# Values estimated by a neural network for known or invented materials (not calculations)

ML-DFT-r2SCAN run on N3 Th1 W1 (space group C2/c) finished: formation enthalpy = -1.18 eV atom⁻¹
ML-r2SCAN+rVV10 run on amorphous In0.53Al0.22Ga0.15Hf0.1O1.55 (remark: a learned potential made the glass) finished: elastic modulus (E) = 118 GPa
ML-r2SCAN with HSE06 band edges run on Ir2 O3 (space group Pbcn), vanadium on the Ir site (remark: further charges may be stable) finished: (+1/0) charge transition level above the VBM = 0.74 eV
ML-DFT-r2SCAN run on CsK5Te3 (space group Pnma) finished: ε∞ (r2SCAN) = 3.63